tetragonal ZnTiNb$_{2}$O$_{8}$ (P$\bar{4}$m2) by ML-r2SCAN (remark: without LO-TO splitting) -> maximum zone-center phonon frequency (no LO-TO splitting) 849 cm-1